Machine-learning estimates, not calculations

- Ru(0001) [P6₃/mmc]/CaZn₂P₂(101̄1) [P3̄m1]: estimated r2SCAN+rVV10 (remark: this method failed a lab check: work of separation) interfacial work of separation 2.35 J/m2
- I-42d CuGaSe2(101) on P-3m1 ThCu2P2(0001): estimated r2SCAN+rVV10 interfacial work of separation 0.71 J/m2
- Sb₂Te(0001) [P3̄m1]/TiTc(111) [Pm3̄m]: estimated r2SCAN+rVV10 interfacial work of separation 3.48 J/m2
- NbAu₂(112̄0) [P6/mmm]/Au(110) [Fm3̄m]: estimated r2SCAN+rVV10 interfacial work of separation 2.85 J/m2
- V(100) [Im3̄m]/VIr₃(110) [Pm3̄m]: estimated r2SCAN+rVV10 interfacial work of separation 6.15 J/m2
- CoSi(100) [P2₁3]/KGa₃(112) [I4̄m2]: estimated r2SCAN+rVV10 (remark: this method failed a lab check: work of separation) interfacial work of separation 1.98 J/m2
- NiAl(111) [Pm3̄m]/Rb₂HgO₂(001) [I4/mmm]: estimated r2SCAN+rVV10 (remark: this method failed a lab check: work of separation) interfacial work of separation 0.37 J/m2
- Fd-3m Ge(111) on P-31m SrSb2O6(10-11): estimated r2SCAN+rVV10 interfacial work of separation 1.46 J/m2